Al1 Li1 O2 (I-42d) by ML-r2SCAN+rVV10 => r2SCAN-BTE orientationally averaged lattice thermal conductivity at 300 K in the isotopically pure limit 29.4 W/m-K